Surrogate-model predictions

When fcc Ag(100) on top of cubic Mo3Ge(110) is calculated with ML-predicted r2SCAN+rVV10, the ideal work of separation (W_sep) is 2.8 J/m2.

When cubic Ir(111) on top of A15 Nb3Te(100) is calculated with ML-predicted r2SCAN+rVV10, the ideal work of separation (W_sep) is 4.8 J/m2.

We ran ML-predicted r2SCAN+rVV10 on C40-structured TaSi2(11−21) covered by Ni(001) (remark: this method has passed no lab check, and failed one on pairs that react) and found that its separation work is 4.8 J/m2.

We ran ML-predicted r2SCAN+rVV10 on cubic Si(111) on top of A-type Nd2O3(01-11) and found that its ideal work of separation (W_sep) is 2 J/m2.

We ran ML-predicted r2SCAN+rVV10 on sinoite-structured Si2N2O(010) covered by Y(0001) (remark: this method failed its lab check) and found that its separation work is 2.9 J/m2.

When orthorhombic InGaN2(100) [wurtzite (11-20)] on top of ilmenite-type CaSnO3(01-12) is calculated with ML-predicted r2SCAN+rVV10, the ideal work of separation (W_sep) is 2.5 J/m2.

We ran ML-predicted r2SCAN+rVV10 on rhombohedral Zr3O(11-23) on top of cubic TiC(100) and found that its ideal work of separation (W_sep) is 3.8 J/m2.

When cubic LaTe(100) on top of tetragonal V5Si3(100) is calculated with ML-predicted r2SCAN+rVV10, the ideal work of separation (W_sep) is 2.4 J/m2.